ML estimates for materials that may not exist:

Compound  Functional  Remark  Schottky barrier to the valence band [eV]
rhombohedral Sr2NBr (10-14) covered by hexagonal NiAs (10-10)  ML-r2SCAN+rVV10 with HSE06 band edges  this method failed a lab check  1.03
cubic ZrO2 (110) covered by cubic LuMg (100), lattice match 2  ML-r2SCAN+rVV10 with HSE06 band edges  this method failed a lab check  4.48
stannite Cu2CdGeTe4 (001) covered by cubic TbHg (100)  ML-r2SCAN+rVV10 with HSE06 band edges  this method failed a lab check; 4f levels left out  0.18
pyrochlore Gd2Sn2O7 (110) covered by hexagonal C (0001)  ML-r2SCAN+rVV10 with HSE06 band edges  this method failed a lab check; 4f levels left out  2.34
cubic AlAs (100) covered by trigonal TiSe2 (0001)  ML-r2SCAN+rVV10 with HSE06 band edges  this method failed a lab check  0.44
rhombohedral SrZrN2 (10-14) covered by fcc Cu (110), lattice match 2  ML-r2SCAN+rVV10 with HSE06 band edges  this method failed a lab check  1.26
Cmcm CrB(010) on F-43m CdS(100)  ML-r2SCAN+rVV10 with HSE06 band edges  this method failed a lab check  1.61
rock-salt MgO (100) covered by monoclinic CuAl (10-1)  ML-r2SCAN+rVV10 with HSE06 band edges  this method failed a lab check  4.03
monoclinic ZrO2 (11-1) covered by cubic TiC (100)  ML-r2SCAN+rVV10 with HSE06 band edges  this method failed a lab check  3.20
tetragonal CdZnTe2 (001) [zincblende (100)] covered by δ-Ni2Si (100)  ML-r2SCAN+rVV10 with HSE06 band edges  this method failed a lab check  0.71
rock-salt MgO (100) covered by hexagonal Dy (10-11)  ML-r2SCAN+rVV10 with HSE06 band edges  this method failed a lab check; 4f levels left out  4.98
monoclinic BiScO3 (010) covered by hexagonal Ti (0001)  ML-r2SCAN+rVV10 with HSE06 band edges  this method failed a lab check  2.96
Fd-3m TiW(100) [bcc (100)] on Fddd Sc2Te3(001)  ML-r2SCAN+rVV10 with HSE06 band edges  this method failed a lab check  0.17
Pmmn CuTe(001) on I-43m Li3NbO4(100)  ML-r2SCAN+rVV10 with HSE06 band edges  this method failed a lab check  2.70
palmierite-type Ba3P2O8 (0001) covered by AuCu3-type TmIn3 (100)  ML-r2SCAN+rVV10 with HSE06 band edges  this method failed a lab check; 4f levels left out  5.08
cubic ScF3 (100) covered by D0a TaNi3 (010)  ML-r2SCAN+rVV10 with HSE06 band edges  this method failed a lab check  6.65